NdEu7O12 in C2/c, V_O^×, O-rich chemical potentials
functional: ML-r2SCAN
unrelaxed defect formation energy: 4.4 eV

Co2Ni2MoSe2O15 in P-1
functional: ML-r2SCAN+U
stiffness coefficient c44: 59 GPa

BaPt4Ir8 in P321
functional: ML-r2SCAN
interband ε_2 at 2 eV: 29

W(110) on BiOCl(001) (matlockite structure)
functional: ML-r2SCAN+rVV10
remark: this method failed a lab check
min(W_sep, 2γ_metal): 0.7 J/m^2

Ba4Tl8CrMo3 in P63/mmc
functional: ML-r2SCAN
stiffness coefficient c11: 68 GPa

CuB2W4O16 in P-1, at T = 300 K
functional: ML-r2SCAN
τ_median of heat-conducting phonons: 9 ps

MnAu2Zn6 in Pmm2
functional: ML-r2SCAN
ħω_p (max): 6.0 eV

Ni2Ge10AuC in Cmcm
functional: ML-r2SCAN
interband ε_2 at 0.75 eV: 51

VBrO5 in C2/c
functional: ML-HSE06
magnetic moment: 0.00 μB per atom

CsRbHfBr6 in Fm-3m
functional: ML-r2SCAN+rVV10
maximum phonon wavenumber: 225 cm^-1

Cs4InSn2Bi in C2/c
functional: ML-HSE06
n: 2.9

C28H40ScO2P2 in P-1
functional: ML-r2SCAN+rVV10 shifted to the HSE06 gap
n(0): 1.7